Estimates for ideal, clean interfaces

estimated r2SCAN+rVV10 run on orthorhombic ScGe(010) deposited on tetragonal Zr3Ge(100) finished: work of separation (WoS) = 2.58 J/m2
estimated r2SCAN+rVV10 run on hexagonal Mg(10-11) deposited on cubic PtIn2(110) finished: work of separation (WoS) = 1.83 J/m2
estimated r2SCAN+rVV10 run on tetragonal V3S(110) deposited on cubic Ir(111) finished: work of separation (WoS) = 4.58 J/m2
estimated r2SCAN+rVV10 run on I4/m Ti5Te4(110) on I4/mmm Bi2O2Te(112) (remark: this method failed a lab check: work of separation) finished: work of separation (WoS) = 0.71 J/m2
estimated r2SCAN+rVV10 run on I4/mmm Pt2Si(112) on P213 RuSi(110) (remark: this method failed a lab check: work of separation) finished: work of separation (WoS) = 3.19 J/m2
estimated r2SCAN+rVV10 run on tetragonal FeGa3(111) deposited on cubic ZnTe(111)B finished: work of separation (WoS) = 1.26 J/m2
estimated r2SCAN+rVV10 run on cubic LaNi2(110) deposited on orthorhombic Cu2GeTe3(010) finished: work of separation (WoS) = 2.39 J/m2
estimated r2SCAN+rVV10 run on cubic HoRh(100) deposited on monoclinic Nb2Se(001) finished: work of separation (WoS) = 2.49 J/m2
estimated r2SCAN+rVV10 run on cubic CoSi(100) deposited on rhombohedral SnSb2Te4(0001) (remark: this method failed a lab check: work of separation) finished: work of separation (WoS) = 0.89 J/m2
estimated r2SCAN+rVV10 run on cubic TiC(100) deposited on hexagonal C(0001) finished: work of separation (WoS) = 0.41 J/m2
estimated r2SCAN+rVV10 run on F-43m YNiBi(100) on Pa-3 ZnSe2(100) finished: work of separation (WoS) = 1.98 J/m2
estimated r2SCAN+rVV10 run on orthorhombic TaB(010) deposited on tetragonal Ti4O5(001) finished: work of separation (WoS) = 3.56 J/m2
estimated r2SCAN+rVV10 run on tetragonal Y2BiO2(101) deposited on monoclinic Ga2S3(010) (remark: this method failed a lab check: work of separation) finished: work of separation (WoS) = 1.22 J/m2
estimated r2SCAN+rVV10 run on tetragonal zirconia-type HfO2(001) covered by Pt(001) (remark: this method failed a lab check: a work of adhesion's change between two substrates) finished: interfacial cleavage energy = 1.32 J/m2
estimated r2SCAN+rVV10 run on trigonal CdAs2O6(10-10) deposited on cubic OsSi(100) finished: work of separation (WoS) = 3.8 J/m2
estimated r2SCAN+rVV10 run on cubic Fe3Al(111) deposited on rhombohedral Sb2Te2Se(0001) (remark: this method failed a lab check: work of separation) finished: work of separation (WoS) = 1.6 J/m2
estimated r2SCAN+rVV10 run on Pm-3n V3Sn(100) on P-3m1 La2O2S(0001) (remark: this method failed a lab check: work of separation) finished: work of separation (WoS) = 1.56 J/m2
estimated r2SCAN+rVV10 run on hexagonal BaAg5(10-10) deposited on tetragonal Cu2HgSiTe4(110) (remark: this method failed a lab check: work of separation) finished: work of separation (WoS) = 1.58 J/m2
estimated r2SCAN+rVV10 run on tetragonal FeNi(101) deposited on tetragonal ZnSiAs2(110) (remark: this method failed a lab check: work of separation) finished: work of separation (WoS) = 2.21 J/m2
estimated r2SCAN+rVV10 run on orthorhombic FeAl6(100) deposited on W(110) (Pm-3n) finished: work of separation (WoS) = 4.67 J/m2
estimated r2SCAN+rVV10 run on W(100) (Im-3m) deposited on cubic Ag2O(100) (remark: this method failed a lab check: work of separation) finished: work of separation (WoS) = 4.5 J/m2
estimated r2SCAN+rVV10 run on Ga(010) on Na2O(110) (antifluorite structure) (remark: this method failed a lab check: a work of adhesion's change between two substrates) finished: interfacial cleavage energy = 1.21 J/m2
estimated r2SCAN+rVV10 run on tetragonal PrOI(001) deposited on tetragonal ZrSiO4(110) finished: work of separation (WoS) = 0.26 J/m2
estimated r2SCAN+rVV10 run on cubic SrHg(110) deposited on monoclinic Pd7Se2(100) finished: work of separation (WoS) = 2.4 J/m2
estimated r2SCAN+rVV10 run on cubic ThN(111) deposited on cubic ScNi2(111) finished: work of separation (WoS) = 3.9 J/m2
estimated r2SCAN+rVV10 run on cubic V3Sb(100) deposited on cubic LuIr2(100) finished: work of separation (WoS) = 4.27 J/m2
estimated r2SCAN+rVV10 run on P4/nmm BiOBr(001) on P-3m1 AgScSe2(10-12) finished: work of separation (WoS) = 0.35 J/m2
estimated r2SCAN+rVV10 run on orthorhombic Nb5B6(010) deposited on cubic CsH(100) (remark: this method failed a lab check: work of separation) finished: work of separation (WoS) = 1.13 J/m2
estimated r2SCAN+rVV10 run on tetragonal Ta2B(101) deposited on cubic Au(111) finished: work of separation (WoS) = 3.6 J/m2
estimated r2SCAN+rVV10 run on MgSiN2(100) covered by Be(0001) (remark: this method failed its lab check) finished: interfacial cleavage energy = 1.71 J/m2
estimated r2SCAN+rVV10 run on cubic K(111) deposited on hexagonal WSe2(0001) (remark: this method failed a lab check: work of separation) finished: work of separation (WoS) = 0.54 J/m2
estimated r2SCAN+rVV10 run on orthorhombic SrRuO3(100) deposited on cubic MgAl2O4(110) (remark: this method failed a lab check: work of separation) finished: work of separation (WoS) = 2.85 J/m2